Estimates, from a fitted model

compound | ML-estimated band gap [electron-volts]
Cs₂KFeCl₆ 2.22
WS₁.₇Se₀.₃ 1.99
CsLaP₂S₇ 3.37
Mn₀.₉₈Fe₀.₀₂Si₂ 0.62
Nd₁.₉Tb₀.₁O₃ 4.78
AgGa₀.₅₂In₀.₄₈Te₂ 1.13
Rb2.61Dy2Cu1.39Se5 1.79
KSi0.3Ge0.7NO 4.27
SrNbNO₀.₆Te₁.₄ 0.80
InRhO₃ 1.66
Si₀.₁₅Ge₀.₈₅O₂ 5.30
Mg₀.₉Zn₀.₁GeAs₂ 1.47
CsBa₁.₈Ca₀.₂Nb₃O₁₀ 3.31
Rb2AgICl2 3.54
Ca0.8MnZn0.2Si [P4/nmm] 0.62
tetragonal AgAl₀.₁Ga₀.₉Se₂ [I4̄2d, No. 122] 1.87
Rb₃WClO₄ 5.07
Al0.99Ga0.01AgTe2 2.20
NbBS₄ 2.01
Sr₀.₇Ba₀.₃Cu₂SiSe₄ 2.45
Na₀.₀₁Cs₀.₉₉Br 7.09
SrTiS0.02O2.98 3.16
KCuSnTe₃ 0.56
Na₁.₆K₀.₄ZnGe 0.72